crystal & symmetry & theory & estimated lowest direct bandgap [eV] \\
\hline
CuNbWO₆ & R3 & ML-r2SCAN+U & 1.4 \\
Li₃Ca₄Mg₂F₁₅ & P1̄ & ML-r2SCAN meta-GGA & 8.1 \\
RaCd₇TcSb₁₄O₃₁ & Pmmn & ML-HSE06 hybrid DFT & 2.5 \\
CrF₃·9H₂O & R3 & ML-r2SCAN+U & 4.7 \\